Estimates, from a fitted model

For each compound: ML-estimated forbidden gap [electronvolts]; ML-estimated nanoindentation hardness [GPa]; ML-estimated volume per atom [Å³ per atom]
Ag6PSe5Tl is 1.36 0.9 23.1
SbHO3 is 3.93 5.0 10.26
Pb2SnN2O2 is 1.62 3.1 17.05
V2Y4O11 is 2.98 7.2 13.19
PdBe3Li2Se3S2 is 1.72 3.5 17.18
PTeS is 1.98 1.1 27.7
MgSiSb2 is 1.36 4.3 29.2
Na2In1.25Al0.75GeSe6 is 2.55 2.0 27.6
SnAgLa3S7 is 2.41 3.7 23.6
monoclinic InK3P2 (P2_1/c) is 1.32 1.5 31.5
K2ZnTe0.5SbHS3.5 is 2.22 1.2 25.7
tetragonal GdSbSe2O (P4/nmm) is 0.83 2.2 22.4
P2Pd3I6Cl6 is 1.91 1.1 31.8
SiH4 (P212121) is 9.54 1.0 13.87
C3As2N2O8Cl16 is 3.26 0.78 22.2
NiB2F8 is 5.96 3.6 11.33